Estimated by a model fitted to DFT

{"formula": "baddeleyite (ZrO2)", "case": "Ba on Zr's site next to P on O's site", "xc": "ML-HSE06", "energy gain upon Ba_Zr(-2) + P_O(-1) → Ba_Zr–P_O(-3) [eV]": -0.21}
{"formula": "Si", "sg": "Fd-3m", "case": "mobile interstitial W in the +2 charge state, diamond-cubic", "xc": "ML-HSE06", "long-range migration barrier [eV]": 1.54}
{"formula": "wurtzite ZnO", "case": "interstitial Na and an interstitial N atom side by side", "xc": "ML-estimated HSE06", "remark": "shallow levels aren't counted", "transition level above valence band (+2/+1) [eV]": 0.55}
{"formula": "SiC", "sg": "F-43m", "case": "W migration by the vacancy mechanism, 3C, on C's site, paired with a vacancy of C, charge +2", "xc": "surrogate r2SCAN", "activation energy for migration [eV]": 5.58}